| Compound | Space group | Theory | Result |
|---|---|---|---|
| Ta$_2$AlC–silicon(110) interface, with interfacial Sb | - | ML-r2SCAN | γ$_{int}$ 0.77 J/m^2 |
| CaGe$_2$Te$_4$ | Cmcm, no. 63 | ML-HSE06 | estimated band gap 0.00 eV |